Machine-learning estimates for known or invented materials (not calculations)

Calculations on Cl4NV in P-1, no. 2 with ML-r2SCAN+U+rVV10 yield a Debye velocity of 1.89 km/s.
With ML-r2SCAN+rVV10, we obtain for Eu2Sr4Te3O2 in I4/mmm a Debye velocity of 2.40 km/s.
Calculations on HfAlCu2 in P4/mmm with ML-r2SCAN yield a Debye velocity of 2.90 km/s.
Calculations on TiMnCo in Imma with ML-r2SCAN yield a Debye velocity of 4.01 km/s.
With ML-r2SCAN, we obtain for Ni3Pd2Pt14Sc4Zn in C2, no. 5 a Debye velocity of 2.58 km/s.
Calculations on CsCaScF6 in Imma with ML-r2SCAN yield a Debye velocity of 3.06 km/s.
With ML-r2SCAN, we obtain for AgAl2Mg8 in C2/m, no. 12 a Debye velocity of 3.35 km/s.
With ML-r2SCAN, we obtain for Ca2Pt4InP3 in P-4m2 a Debye velocity of 1.82 km/s.
Calculations on C16H26Sr2N4O12 in P-1, no. 2 with ML-r2SCAN+rVV10 yield a Debye velocity of 2.62 km/s.
With ML-r2SCAN+rVV10, we obtain for Sc7CH12 in R3, no. 146 a Debye velocity of 5.39 km/s.
With ML-r2SCAN, we obtain for Ga2SrY in Pnma, no. 62 a Debye velocity of 2.87 km/s.
With ML-r2SCAN+rVV10, we obtain for Cl2Sn in Pnma, no. 62 a Debye velocity of 1.72 km/s.